Sb on Sn's site in Zn2Sn2As3P (C2) (in the growth that favours it most) was studied in ML-r2SCAN with HSE06 band edges (remark: further charges may be stable), where its formation energy with Fermi level in mid gap equals 0.8 eV. the AlGaN$_{2}$(000$\bar{1}$)–CrSi interface was studied in ML-r²SCAN, where its interface energy equals 1.9 J/m². $\mathrm{Va_{O}}$ (q = 0) in RaMn$_{2}$Ru$_{4}$O$_{11}$ (P6$_{3}$mc, #186) (oxygen chemical potential at its upper limit) was studied in ML-r²SCAN, where its formation energy equals 3.3 eV. Rb$_{2}$BeGe$_{2}$O$_{6}$ (Cmce, #64) was studied in ML-r²SCAN, where its electronic permittivity by r2SCAN equals 2.7. The (3-1-24) surface of Ni15P2 (R-3) was studied in ML-r2SCAN+rVV10, where its surface energy equals 2.4 J/m2. TbH$_{2}$Br (10$\bar{1}$7) (R$\bar{3}$m, #166) (from the bulk band edges) was studied in ML-r2SCAN+rVV10 (remark: 4f levels left out), where its ionization potential equals 4.9 eV. Ru in Ta at 500 K was studied in ML-r²SCAN, where its free energy of segregation to grain boundaries equals -0.4 eV. Within ML-r2SCAN with HSE06 band edges, interstitial Ti in TiPbO4 (Cmmm) (in the growth that favours it most) (remark: further charges may be stable) is found to have a formation energy with Fermi level in mid gap of 0.0 eV.